Rough figures, taken from calculations and perturbed at random

approximate HSE06 run on In2O3, Al(i), q = +3, bixbyite finished: migration barrier (in all three dimensions) = 1.32 eV
approximate r2SCAN run on Rh (Fm-3m), Co substituting Rh and migrating via a Rh vacancy, fcc finished: energy barrier for diffusion (excluding formation) (in all three dimensions) = 1.28 eV
approximate r2SCAN run on rutile GeO2, Ta(Ge) diffusing via V(Ge) with charge -3 finished: rate-limiting migration barrier (along [0 0 1]) = 4.06 eV
approximate HSE06 run on Y2O3 (Ia-3), mobile interstitial Au [-1], bixbyite finished: activation energy for migration (in all three dimensions) = 1.51 eV
approximate r2SCAN run on bulk hexagonal BN, interstitial Fe atom in charge state 0, unpaired electrons: 2 finished: diffusion barrier (within the (0 0 1) plane) = 0.86 eV
approximate r2SCAN run on TiO2 (P42/mnm), Zr_int with charge +4, rutile (remark: In r2SCAN a form with the displaced host atom further from the guest, or the host further rearranged, lies up to 0.5 eV below the lowest compact form) finished: diffusion barrier (along [0 0 1]) = 1.52 eV
approximate r2SCAN run on MgO, interstitial Sn, q = +2, rock-salt finished: migration barrier (in all three dimensions) = 1.84 eV
approximate r2SCAN run on La2O3 (P-3m1), F_i, q = -1, hexagonal finished: kinetic barrier to long-range diffusion (within the (0 0 1) plane) = 1.64 eV
approximate r2SCAN run on SrTiO3 (I4/mcm), La interstitial carrying total charge +3, tetragonal (remark: In r2SCAN a form with the displaced host atom further from the guest, or the host further rearranged, lies up to 0.8 eV below the lowest compact form) finished: hopping barrier for long-range diffusion (in all three dimensions) = 1.67 eV
approximate r2SCAN run on Ag, H(i), fcc finished: migration barrier (in all three dimensions) = 0.11 eV
approximate r2SCAN run on Co (P63/mmc), W_Co + V_Co complex, hcp finished: migration enthalpy (in all three dimensions) = 1.17 eV
approximate HSE06 run on 4H-SiC, Se on Si moving with a neighbouring V_Si in the -2 charge state finished: migration barrier (within the (0 0 1) plane) = 5.02 eV